Q: What does ML-r2SCAN meta-GGA give for crystalline Ta₃HfN₄ deposited on amorphous HfO₂ (remark: a learned potential made the glass)?
A: The rigid work of separation is 1.23 J/m².

Task: estimate the ML-r2SCAN+rVV10 with HSE06 band edges result for TbMg(111)/InGaSb₂(100) [zincblende (110)] (remark: this method failed a lab check; 4f levels left out).
Answer: Schottky barrier to the conduction band -0.02 eV

Task: estimate the ML-r2SCAN+rVV10 with HSE06 band edges result for the hexagonal CdS(112̄0)/bixbyite-type Pr₂O₃(110) heterointerface (remark: 4f levels left out).
Answer: barrier height for holes going from the film to the substrate 0.62 eV

Q: What does ML-r2SCAN+rVV10 with HSE06 band edges give for the 1L-SnS₂/NiTe₂ interface (remark: this method failed a lab check)?
A: The Schottky barrier to the conduction band is 0.25 eV.